In$_{x}$Ga$_{1-x}$As (x = 0.3125)/Al$_{0.875}$Ga$_{0.125}$As$_{0.9375}$P$_{0.0625}$, strained to InP (001) by ML-HSE06 with spin–orbit coupling (remark: this method failed a lab check) → valence band discontinuity ΔE$_{v}$ (positive if higher in the first layer) 0.4 eV
In0.125Al0.8125Ga0.0625As0.1875P0.8125/GaAs on GaAs(110) by ML-HSE06 with spin–orbit coupling (remark: this method failed a lab check) → valence band discontinuity ΔE$_{v}$ (positive if higher in the first layer) -0.8 eV